Properties predicted by machine learning.

AuGaTeS [Cc], evaluated at temperature T = 300 K by ML-r2SCAN+rVV10 → median lifetime of heat-carrying phonons 10.3 ps
Rb₂UPuO₆ [Fm-3m] by ML-DFT (r2SCAN) → electronic polarisability 20.0 Å³ per formula unit
MgBaBr₄ [R3] by ML-r2SCAN + spin-orbit coupling → SOC-corrected r2SCAN band gap 4.89 eV
Lu2SiO5 [C2/c] by ML-DFT (r2SCAN) → m_e*[001] 0.41 m_e
Cs₇KZr₄Ag₈Te₁₆ [C2] by ML-hybrid DFT (HSE06) → estimated E_g^dir 2.16 eV
MnOF [Imma] by ML-r2SCAN+U → lattice vibrational free energy at 50 K 62.4 meV/atom
boron subarsenide (B₆As) [R-3m], S-for-As substitution, defect formation energy minimized over growth conditions by ML-r2SCAN with HSE06 band edges (remark: further charges may be stable) → defect formation energy at the valence band maximum (q = +1) -0.59 eV
α-Ga₂O₃(11-20) contacted by TaSn₂ by ML-r2SCAN with HSE06 band edges (remark: this method failed a lab check) → Φ_Bp 3.83 eV
Y2AgSi [Amm2] by ML-DFT (r2SCAN) → ρλ along the worst axis 53 ×10⁻¹⁶ Ω m²
RhSe₂F [C2/m] by ML-DFT (r2SCAN) → pressure coefficient of the band gap dE_g/dP -13 meV/GPa
SrHgTeO₅ [C2/c] by ML-DFT (r2SCAN) → electron polaron effective mass 0.56 m_e
Ti₄Cr₂Pd₅ [P2/m] by ML-DFT (r2SCAN) → atomic volume 15.1 A^3/atom
YCaZn2 [Fm-3m] by ML-DFT (r2SCAN) → T_vis of a 10 nm film 33.2 %
Cs2SeO4 [Pnma] by ML-DFT (r2SCAN) → elastic constant C33 41 GPa
Ba2GaPoO6 [R-3m] by ML-r2SCAN+U shifted to the HSE06 gap → n_o(589 nm) 2.33
C10H13N5OS [C2] by ML-DFT (r2SCAN) → longitudinal sound velocity 3.78 km/s
Mn₂ThO₆ [P4₂/mnm] by ML-DFT (r2SCAN) → atomic volume 11.3 A^3/atom
MgNb₂Si₆ [C2/m] by ML-DFT (r2SCAN) → ρ 4.46 g/cm³
Cr₄Sn₉Mo₂Pt₉ [I4mm] by ML-DFT (r2SCAN) → 650 nm reflectance 54.2 %
Fr₂TiGaCu₃ClF₁₄ [P1] by ML-r2SCAN shifted to the HSE06 gap → η_max of an ideal 0.5 μm thick solar cell (direct transitions only) 0.1 %
fluorite-structured ThO₂(111)/Au(001) interface by ML-r2SCAN+rVV10 (remark: this method failed a lab check) → adhesion work (no more than twice the surface energy of the metal) 0.83 J/m^2
CaV₄In₄Ga₂Co₉ [Ima2] by ML-DFT (r2SCAN) → elastic constant C12 79 GPa
Ni₂HfO₄ [Pnma] by ML-r2SCAN shifted to the HSE06 gap → real part of the refractive index for E ∥ c at 589 nm 2.15
TiNi₄P₂ [P4₂/mnm] by ML-DFT (r2SCAN) → absorptive part of the interband relative permittivity at 1.25 eV 26.3
Ta₆MoZn₅ [Cmmm] by ML-DFT (r2SCAN) → hyperbolic window width 0.000 eV
ZrPtMn [Cmcm] by ML-DFT (r2SCAN) → Im(ε) at 633 nm 22.7
Sc3PdAg2Ga3 [P-62m] by ML-DFT (r2SCAN) → Pugh's ratio B/G 2.21
BaHfGe₃O₉ [Cmc2₁] by ML-hybrid DFT (HSE06) → electronic polarisability 20.3 Å³ per formula unit
junction between In₀.₆₈₇₅Al₀.₃₁₂₅As₀.₆₂₅P₀.₃₇₅ and Al₀.₀₆₂₅In₀.₉₃₇₅P, (001) orientation, at the in-plane lattice constant of InP by ML-HSE06 + spin-orbit coupling → estimated band gap of In₀.₆₈₇₅Al₀.₃₁₂₅As₀.₆₂₅P₀.₃₇₅ 1.35 eV
CsBe2NpCl8 [R-3] by ML-r2SCAN+rVV10 shifted to the HSE06 gap → Abbe coefficient 49.1
Fe₅O₈ [P2₁/c] by ML-DFT (r2SCAN) → phonon cut-off frequency ν_max 708 cm-1
C₈H₆BrNS [P2₁2₁2₁] by ML-r2SCAN+rVV10 shifted to the HSE06 gap → Δn at 589 nm 0.33